# A fitted model's guesses (not calculations)

With ML-r2SCAN, we obtain for D019 Al$_3$Ti a free-carrier plasma frequency of 4.2 eV.

Calculations on Y3Ni2Rh2Ga4 (space group P4/mcc) with ML-r2SCAN yield a free-carrier plasma frequency of 3.3 eV.

With ML-r2SCAN, we obtain for Ga$_6$CoGe$_2$PdRh$_2$ (space group Pmc2$_1$) a free-carrier plasma frequency of 3.9 eV.

Calculations on BiPuLi (space group P6$_3$/mmc) with ML-r2SCAN yield a free-carrier plasma frequency of 1.2 eV.

With ML-r2SCAN, we obtain for SnGaZn$_4$ (space group P4/mcc) a free-carrier plasma frequency of 8.3 eV.

Calculations on Mg$_3$Al$_3$SbIr (space group Pca2$_1$) with ML-r2SCAN yield a free-carrier plasma frequency of 3.8 eV.

With ML-r2SCAN+U, we obtain for IrMnO$_3$ (space group I$\bar{4}$m2) a free-carrier plasma frequency of 2.2 eV.

Calculations on Sr2Ca3Pb3 (space group P63/mcm) with ML-r2SCAN yield a free-carrier plasma frequency of 1.7 eV.

With ML-r2SCAN, we obtain for MoCo$_2$V$_2$Mn$_2$Ti (space group Cm) a free-carrier plasma frequency of 2.7 eV.

With ML-r2SCAN, we obtain for Zn$_9$PtAl$_2$ (space group P4/mmm) a free-carrier plasma frequency of 7.5 eV.

With ML-r2SCAN, we obtain for LaPt4P6 (space group C2/c) a free-carrier plasma frequency of 2.0 eV.

Calculations on Rh₂SmGe₂ (space group I4/mmm) with ML-r2SCAN yield a free-carrier plasma frequency of 4.1 eV.

With ML-r2SCAN, we obtain for Cd$_2$RuSc$_2$ (space group I4/mmm) a free-carrier plasma frequency of 4.5 eV.

With ML-r2SCAN, we obtain for FeNdN$_4$ (space group Pbam) a free-carrier plasma frequency of 1.9 eV.

With ML-r2SCAN, we obtain for Ni$_4$La$_2$Ca$_4$Ge$_5$C (space group P1) a free-carrier plasma frequency of 2.4 eV.

With ML-r2SCAN, we obtain for Au$_7$In$_7$Th$_5$GdCa$_7$ (space group P2/m) a free-carrier plasma frequency of 2.7 eV.